Machine-learning estimates, not calculations

Crystal & Theory & Remark & Interfacial work of separation [J/m²] \\
\hline
hexagonal CoSn (0001)/cubic YB$_{12}$ (111) & ML-r²SCAN+rVV10 & - & 5.4 \\
Ca (001)/ZrO$_2$ ($\bar{1}$11) (baddeleyite type) interface & ML-r²SCAN+rVV10 & this method failed a lab check: a work of adhesion's change between two substrates & 1.3 \\
tetragonal CdZnTe$_2$ (001) [zincblende (100)]/cubic NaI (100) & ML-r²SCAN+rVV10 & - & 0.4 \\
trigonal GaPO$_4$ (0001)/hexagonal MoTe$_2$ (0001) & ML-r²SCAN+rVV10 & - & 0.3 \\
orthorhombic PtGe (001)/tetragonal MoO$_2$ (100) & ML-r²SCAN+rVV10 & - & 0.8 \\
monoclinic TiO (20$\bar{1}$)/tetragonal CuAl$_2$ (110) & ML-r²SCAN+rVV10 & - & 2 \\
RuAl (110)/rock salt-structured ZrN (110) interface & ML-r²SCAN+rVV10 & this method has passed no lab check, and failed one on pairs that react & 3.5 \\
cubic CoGa (111)/cubic PtIn$_2$ (111) & ML-r²SCAN+rVV10 & - & 2.4 \\
cubic Co$_2$FeAl (110)/orthorhombic RuAs$_2$ (001) & ML-r²SCAN+rVV10 & this method failed a lab check: work of separation & 3.4 \\
trigonal SrMg$_2$Sb$_2$ (10$\bar{1}$1)/cubic PbTe (100) & ML-r²SCAN+rVV10 & - & 0.7 \\
orthorhombic NiB (111)/cubic Cu$_3$TaSe$_4$ (110) & ML-r²SCAN+rVV10 & this method failed a lab check: work of separation & 0.8 \\
orthorhombic AuSn$_4$ (001)/tetragonal TaO$_2$ (100) & ML-r²SCAN+rVV10 & - & 0.5 \\
hexagonal ZnS (10$\bar{1}$0)/cubic Cs$_2$SnCl$_6$ (111) & ML-r²SCAN+rVV10 & - & 0.3 \\
tetragonal AuBr (001)/cubic VFeSb (100) & ML-r²SCAN+rVV10 & - & 1.3 \\
tetragonal YSi$_2$ (001)/cubic LaRh$_2$ (111) & ML-r²SCAN+rVV10 & - & 3.3 \\
Re (0001)/rock salt-structured LiF (110) interface & ML-r²SCAN+rVV10 & this method failed a lab check: a work of adhesion's change between two substrates & 0.6 \\